Estimates, from a fitted model

Columns: ML-estimated elastic modulus [GPa]; ML-estimated Debye temperature [kelvin]
HfNbTaScZrC5 is 420, 590
Fe0.9Ni0.1 is 180, 421
Li8SbSi2 is 67, 442
Ti0.9In0.1 is 130, 372
FeHo2TaO7 is 210, 437
Y2HfO5 is 190, 453
Ti0.79Nb0.21O is 270, 609
Al5Ni4Rh is 200, 479
V2P (P63/mmc) is 280, 565
Lu4Cu4Re3O16 is 140, 335
Bi0.12Sb1.88Te3 is 48, 165
Cu2Ga0.04Ge0.96Se3 is 56, 242
Ta6.63Ti1.37O0.02 is 160, 253
Zr2ON is 300, 481
Ti0.36Ta0.43V0.21C0.94Si0.06 (Fm-3m) is 470, 636
CrRuPd is 270, 412
Nb3.4Si0.6 is 220, 351
Ti0.74W0.26C is 512, 799
P2SO6 is 34, 303
Ti0.4806Zr0.0594Ta0.22Pt0.24C is 320, 509
ZrTiWC3 is 470, 674
Hf0.16Zr0.84Fe2 is 190, 419
GaNi2CICl2 is 35, 191
Nb0.98V0.02C0.964 is 480, 782